ML-r²SCAN gives Sc2Cu3 (Cmcm) (remark: without LO-TO splitting) a highest phonon wavenumber at q = 0 (without LO–TO splitting) of 252 1/cm.

ML-PBEsol with spin–orbit coupling gives LaIr (Cmcm) an electrical resistivity at 300 K of 40.0 micro-ohm cm.

ML-r²SCAN predicts that Fe-B-Ti glass (25 at.% B and 5 at.% Ti, balance Fe) (remark: a learned potential made the glass) has a density (d) of 7.06 g/cm3.

ML-r²SCAN predicts that SrSO4 (I41/a) has a hole mass of 6.5 m_0.

ML-r²SCAN gives Ba3TaNb4Co8Sn8 (P1) (remark: without LO-TO splitting) a highest phonon wavenumber at q = 0 (without LO–TO splitting) of 280 1/cm.

ML-r²SCAN gives Na2Zn7 (P-3m1) an electrical resistivity at 300 K of 16.3 micro-ohm cm.

ML-r²SCAN predicts that Co5B2As (I4/mcm) has a shear modulus G of 79 GPa.

ML-r²SCAN+rVV10 gives Li3PO4(110) covered by Ti(0001) (remark: this method failed a lab check) an interfacial cleavage energy of 1.03 J/m2.

ML-HSE predicts that RbMg4As2P (R-3m) has an estimated band gap of 1.79 eV.

ML-r²SCAN+rVV10 with HSE06 band edges predicts that As_Se in Sr2Ge2Se5 (P21/c) (remark: further charges may be stable) has a transition level ε(+1/0) measured from the VBM of 0.69 eV.

ML-HSE predicts that Sr3CaLa8(SeO3)16 (P1) has an estimated band gap of 5.24 eV.

ML-r²SCAN predicts that Ba3In2O5F2 (Pnma) has a B0 of 91 GPa.

ML-r²SCAN+rVV10 predicts that C5H5AlBr3N (P21/c) has an average electron effective mass of 11.8 m_0.

ML-GGA-PBEsol gives SrHfZrOs3PtGa2 (0 0 1) (Pmmn) a surface energy γ of 0.32 J/m2.

ML-r²SCAN gives Ti3NbTc4 (I4/mmm) a free-carrier plasma frequency of 6.55 eV.

ML-r²SCAN+rVV10 predicts that Rb2Na10Ag9As7 (R3c) (remark: without LO-TO splitting) has a highest phonon wavenumber at q = 0 (without LO–TO splitting) of 240 1/cm.